ML estimates for real and hypothetical materials:

Calculations on the interface of β-AlGaO3 with β-(AlxGa1−x)2O3 (x = 0.75), coherently strained to (010)-oriented β-Ga2O3 with an ML model of a dielectric-dependent hybrid+SOC (remark: this method failed a lab check) yield an electron barrier from the first layer into the second of 0.38 eV.

With ML-r²SCAN+rVV10, we obtain for Cs2SrCdCl6 in Fm-3m a mean electron mass of 0.43 electron masses.

With ML-r²SCAN, we obtain for Ni0.68Nb0.17Ta0.08B0.07 amorphous alloy (remark: a learned potential made the glass) a density of 9.80 g/cm³.

Calculations on ScW on a-ZrO2 with ML-r²SCAN (remark: a learned potential made the glass) yield a unrelaxed work of separation of 4.34 J/m².

With ML-r²SCAN, we obtain for Sr10As2Se7 in P2_1/c a predicted band gap of 1.39 eV.

With ML-r²SCAN+rVV10 with HSE06 band edges, we obtain for a hexagonal Ta3AlC2(0001) contact to orthorhombic InGaN2(010) [wurtzite (10-10)] (remark: this method failed a lab check) an electron barrier of -0.12 eV.

Calculations on a film of VNi3 on Si(001), with interfacial Au with ML-r²SCAN with HSE06 band edges (remark: this method failed a lab check) yield an electron barrier of 0.62 eV.

Calculations on trigonal Si3N4(10-10) covered by tetragonal Sr3Ti2O7(001) with ML-r²SCAN+rVV10 (remark: this method failed a lab check) yield a work of separation of 2.22 J/m².

With ML-RPBE, we obtain for the (11-1) surface of Mg3Ni3HgIr2Pt3 in C2/c an adsorption energy of Cl by RPBE of -1.28 eV.

With ML-r²SCAN, we obtain for a dilute solid solution of scandium in elemental tin in I4_1/amd a heat of solution from its element of -0.62 eV.

Calculations on a-Ge<sub>34</sub>Si<sub>5</sub>Sb<sub>11</sub>Te<sub>13</sub>Se<sub>37</sub> with ML-r²SCAN+D3 (remark: a learned potential made the glass) yield a predicted gap without tail states of 1.29 eV.

With ML-r²SCAN+rVV10, we obtain for a-Si-N (9 at.% N, balance Si, ρ = 2.508 g/cm³) (remark: a learned potential made the glass) a formation energy of 0.11 eV/atom.

With ML-r²SCAN, we obtain for Mg5Ta3Co8(01-12) surface in R-3m an adsorption energy of O by r2SCAN of -2.23 eV.

With ML-r²SCAN, we obtain for copper containing dissolved barium at 850 kelvin a free energy of segregation to grain boundaries of -2.26 eV.

With ML-HSE06+SOC, we obtain for Si0.53125Ge0.46875/Zn0.375Cd0.625S on GaAs(001) (remark: this method failed a lab check) an electron barrier from the first layer into the second of -0.17 eV.

With an ML model of a dielectric-dependent hybrid+SOC, we obtain for the interface of KTaxSb1−xO3 (x = 0.25) with BaZrxHf1−xO3 (x = 0.75), coherently strained to (001)-oriented LaLuO3 (remark: this method failed a lab check) an electron barrier from the first layer into the second of 3.11 eV.

With ML-r²SCAN+rVV10, we obtain for K3Nb16Cu21S8N24 in P3m1 an energy of formation of -0.80 eV per atom.

With an ML model of the study of a defect (r²SCAN+rVV10, against HSE06's band edges), we obtain for In_Sb in diantimony tritelluride in R-3m (remark: further charges may be stable) a defect's formation energy in mid-gap, under the growth that favours it of -0.07 eV.

Calculations on a film of RhSi on β-Ga2O3(100) with ML-r²SCAN yield an interface energy of 1.16 J/m².

With ML-r²SCAN+rVV10, we obtain for amorphous 64.9SrO·20.9Ta<sub>2</sub>O<sub>5</sub>·14.2P<sub>2</sub>O<sub>5</sub> (remark: a learned potential made the glass) a formation energy of -3.14 eV/atom.

With ML-r²SCAN+rVV10 with HSE06 band edges, we obtain for R-3c Ba3W2O9(01-12) on P-4m2 InGaSb2(001) [zincblende (100)] a valence offset (film less substrate) of -4.20 eV.

With ML-HSE06+SOC, we obtain for the interface of In0.3125Ga0.6875As0.75P0.25 with AlP, coherently strained to (001)-oriented GaAs (remark: this method failed a lab check) a hole barrier from the first layer into the second of 0.90 eV.

Calculations on La2Pd15Ag2 in R-3m with ML-r²SCAN yield a plasma frequency of 2.90 eV.

Calculations on LiZn3Sc2S6 in R3m with ML-r²SCAN yield a bulk modulus of 72 GPa.